Values estimated by a neural network for materials that may not exist (not first-principles results):

ML-r²SCAN shifted to the HSE06 gap run on thallium mercury fluoride Tl3Hg2F9 in P-3m1 finished: refractive index at 589 nm (across c) = 1.9